Output of a DFT surrogate for materials that may not exist (not first-principles results):

amorphous Ge17Te38S45 by ML-r²SCAN+rVV10 (remark: a learned potential made the glass) -> ρ 4.03 g/cm^3
Fe53B26Co21 glass by ML-r2SCAN (remark: a learned potential made the glass) -> ρ 7.50 g/cm^3
amorphous Al74Ni26 oxynitride with 76% N by ML-r²SCAN+rVV10 (remark: a learned potential made the glass) -> ρ 3.65 g/cm^3
amorphous S35Se27Sb23Ge15 by ML-r²SCAN+rVV10 (remark: a learned potential made the glass) -> ρ 4.06 g/cm^3
amorphous SnO2-ZnO-HfO2-Ga2O3 (molar ratio 57.4:29.7:10.3:2.6) by ML-r²SCAN+rVV10 (remark: a learned potential made the glass) -> ρ 6.68 g/cm^3
amorphous Si0.87Ba0.1Al0.03O0.36N1.02 by ML-r²SCAN+rVV10 (remark: a learned potential made the glass) -> ρ 3.26 g/cm^3
amorphous Sn91Te9 by ML-r²SCAN+rVV10 (remark: a learned potential made the glass) -> ρ 5.97 g/cm^3
Co78B16Ta6 glass by ML-r2SCAN (remark: a learned potential made the glass) -> ρ 9.40 g/cm^3
Fe84B8Nb5Ba3 glass by ML-r2SCAN (remark: a learned potential made the glass) -> ρ 7.33 g/cm^3
amorphous HfO2-ZrO2-TiO2-La2O3 (molar ratio 34.6:29.2:28.1:8.1) by ML-r²SCAN+rVV10 (remark: a learned potential made the glass) -> ρ 6.53 g/cm^3
amorphous ZnO-WO3-GeO2 (molar ratio 52:31:17) by ML-r²SCAN+rVV10 (remark: a learned potential made the glass) -> ρ 5.69 g/cm^3
amorphous TeO2-SiO2 (34 mol% SiO2, balance TeO2) by ML-r²SCAN+rVV10 (remark: a learned potential made the glass) -> ρ 4.64 g/cm^3
amorphous TiO2-Y2O3 (molar ratio 95.3:4.7) by ML-r²SCAN+rVV10 (remark: a learned potential made the glass) -> ρ 4.08 g/cm^3
amorphous HfO2-GeO2-La2O3-ZrO2 (molar ratio 43.3:34.4:11.1:11.1) by ML-r²SCAN+rVV10 (remark: a learned potential made the glass) -> ρ 6.78 g/cm^3
amorphous In36Te23Ga22Hf19 oxide by ML-r²SCAN+rVV10 (remark: a learned potential made the glass) -> ρ 6.65 g/cm^3
amorphous ZnO-GeO2-Ga2O3 (molar ratio 75.5:18.1:6.4) by ML-r²SCAN+rVV10 (remark: a learned potential made the glass) -> ρ 5.25 g/cm^3